README: all listed values are machine-learned estimates of what the stated method would give and should not be cited as calculations or measurements. Some random noise has been added.

For the nearest-neighbour configuration of C at an interstitial site and Ag on the Ti sublattice in SrTiO3 (I4/mcm), the estimated HSE06 binding energy (energy released when two neutral defects form a neutral pair) is 2.93 eV.
What does estimated HSE06 give for the attachment energy (one extra neutral interstitial joining a neutral cluster, positive if bound) of a single Au interstitial attached to a complex of one vacancy and three Ga on adjoining lattice sites in Ge? 4.85 eV.
For a system consisting of an extra Hf atom between lattice sites next to substitutional Ca on the Ce site in CeO2 (Fm-3m) (remark: all defects neutral), the estimated HSE06 defect-defect binding energy is 4.09 eV.
Based on estimated r2SCAN, the solute segregation energy (energy with the dopant at its preferred interface site less that with it in the semiconductor) for one Co atom in an interstitial position sitting between the NiAl film and the Ge(110) surface (remark: an idealized interface) is estimated at -2.30 eV.
